Learned estimates of DFT results for possibly hypothetical materials (not simulated directly):

LiMgHfNbO6 (R3) by ML-r2SCAN meta-GGA → mean electron effective mass 4 electron masses
Ga10Se9S6 (P21/m) by ML-r2SCAN+rVV10 → mean electron effective mass 0.3 electron masses